Within ML-r2SCAN with HSE06 band edges, Er5Ga3 on Cd2SeTe(001) (remark: this method failed a lab check; 4f levels left out) is found to have a Schottky barrier to the conduction band of -0.30 eV.
Within ML-r2SCAN with HSE06 band edges, the PdGa5–β-Ga2O3(-201) interface (remark: this method failed a lab check) is found to have a Schottky barrier to the conduction band of 0.44 eV.
the ZrRu–GaN(000-1) interface was studied in ML-r2SCAN with HSE06 band edges (remark: this method failed a lab check), where its Schottky barrier to the conduction band equals 0.91 eV.
the TaC–AlGaAs2(110) interface was studied in ML-r2SCAN with HSE06 band edges (remark: this method failed a lab check), where its Schottky barrier to the conduction band equals 0.66 eV.
Within ML-r2SCAN with HSE06 band edges, the TaC–Ga2AsP(001) interface (remark: this method failed a lab check) is found to have a Schottky barrier to the conduction band of 0.90 eV.
the Er5Ga3–SiGe(110) interface was studied in ML-r2SCAN with HSE06 band edges (remark: this method failed a lab check; 4f levels left out), where its Schottky barrier to the conduction band equals 0.54 eV.
Within ML-r2SCAN with HSE06 band edges, the Ti3Ga–AlSb(001) interface (remark: this method failed a lab check) is found to have a Schottky barrier to the conduction band of 0.98 eV.
Within ML-r2SCAN with HSE06 band edges, the ScGa–InAs(100) interface (remark: this method failed a lab check) is found to have a Schottky barrier to the conduction band of -0.57 eV.
the CuAl2–AlGaAs2(001) interface was studied in ML-r2SCAN with HSE06 band edges (remark: this method failed a lab check), where its Schottky barrier to the conduction band equals 0.89 eV.
Within ML-r2SCAN with HSE06 band edges, the RhSn2–3C-SiC(100) interface (remark: this method failed a lab check) is found to have a Schottky barrier to the conduction band of 0.72 eV.
the La4Rh3–AlGaN2(0001) interface was studied in ML-r2SCAN with HSE06 band edges (remark: this method failed a lab check), where its Schottky barrier to the conduction band equals 0.92 eV.
Within ML-r2SCAN with HSE06 band edges, NiSi on AlN(0001) (remark: this method failed a lab check) is found to have a Schottky barrier to the conduction band of 2.67 eV.